monoclinic ScGa₇N₈ (Cm, no. 8), Mg-on-Sc substitution, growth conditions giving the lowest defect formation energy | ML-r2SCAN with HSE06 band edges (remark: further charges may be stable) | formation energy (E_F = E_g/2): -0.05 eV
HfW₂ deposited on 3C-SiC (001) | ML-r2SCAN with HSE06 band edges (remark: this method failed a lab check) | n-SBH: 0.44 eV